Rough figures, taken from calculations and perturbed at random

approximate HSE06 predicts that Lu on Hf's site next to Lu on Hf's site in monoclinic HfO2 (space group P21/c) (remark: the host may rearrange around Lu_Hf–Lu_Hf(0)) has a position of the 0/-2 level above the VBM of 1.04 eV.